Estimates for ideal, clean interfaces

At the ML-r2SCAN+rVV10 level, I4/mmm Y2BiO2(103) on R-3m RbLuS2(10-14) (remark: this method failed a lab check: work of separation) shows a separation work of 1.16 J/m^2.